Estimates for ideal, clean interfaces

compound & theory & work of separation [J/m²] \\
\hline
Fm-3m Ag(110) on Pm-3n V3Ge(110) & ML-estimated r²SCAN+rVV10 & 3.04 \\
I4/mcm W$_5$Si$_3$(110) on a Fd-3m PrPt$_2$(110) substrate & ML-estimated r²SCAN+rVV10 & 3.72 \\